Please note that all values here are machine-learned estimates of the indicated method's results, not actual calculations or measurements. Some random noise has been added.

Modelling Sc at an interstitial site at the junction of amorphous In0.8Nb0.2O1.7 and Si(001) (remark: an idealized interface; a learned potential made the glass) with surrogate r2SCAN, one finds that the segregation energy per atom (most stable interface position minus a position inside the semiconductor) is about -4.4 eV.
For the defect binding energy (pair and separate parts all uncharged, positive means bound) of substitutional As on the Zn site and the Sb_S substitutional defect side by side in ZnS (F-43m), surrogate HSE06 yields 3.5 eV.
If you need the interstitial-to-cluster binding energy for a vacant site bordered by two Te in substitutional positions in Ge (Fd-3m) with interstitial Pd attached (remark: all defects neutral), surrogate HSE06 gives about 2.33 eV.
Based on surrogate r2SCAN, the relaxed work of separation (cost per unit area of detaching the film, with the impurity on the more favourable face) for Bi(0001) on V-ended aluminium diboride-type VB2(0001) with 3.2 atoms of Cl per square nanometre trapped beneath the film (remark: not checked against measurements) is estimated at 0.87 J/m2.
The table lists the surrogate r2SCAN relaxed separation work for NiAl(110) deposited over 3/4 ML of O on YOF(0001) (rhombohedral oxyfluoride structure) (remark: not checked against measurements) as about 0.4 J/m².
The predicted relaxed separation energy per unit area for Mo(110)/matlockite-type LaOCl(001) with C at an areal density of 5.9 nm^-2 between film and substrate (remark: this method failed a lab check: a work of adhesion's change between two substrates), using surrogate r2SCAN+rVV10, is 0.5 J/m².
The surrogate HSE06 number for the neutral-interstitial binding energy of the complex formed when the Au_i defect joins a vacancy whose nearest neighbours include three Te in silicon is 2.54 eV.
Within the surrogate HSE06 approximation, the binding energy (cost of moving the two defects far apart, all species neutral) for Sc occupying one Si site next to interstitial H in Si (Fd-3m) takes the value 2.57 eV.
This section concerns a pair of adjacent defects in rock-salt MgO comprising a single Sr atom replacing Mg and H at a site normally held by O, whose defect binding energy (pair and separate parts all uncharged, positive means bound) in surrogate HSE06 is 0.5 eV.
Note that the surrogate HSE06 association energy (energy released on pairing, with all species neutral) for substitutional La on the Sr site next to an empty Ti lattice site in tetragonal SrTiO3 is 3.5 eV.
Going by surrogate r2SCAN, the bulk-to-interface segregation energy for the OsB2 (relaxed from COD 1510804)/Ge(001) interface with substitutional Mg on the Ge site (remark: an idealized interface) should be about -2.23 eV.
According to surrogate r2SCAN, the dopant segregation energy (best interface site relative to the semiconductor interior, negative if the interface is preferred) for substitutional Ge on the Si site at an interface site in the Ti3Rh5 (relaxed from COD 1523696)/Si(111) stack (remark: an idealized interface) equals 0.01 eV.
